Estimated by a model fitted to DFT

ML-predicted hybrid DFT (HSE06) run on monoclinic HfO2 (P21/c), N on O's site next to P on Hf's site finished: binding energy of the complex (N_O⁴⁺ + P_Hf¹⁺ → (N_O-P_Hf)⁵⁺, > 0 is attractive) = 1.05 eV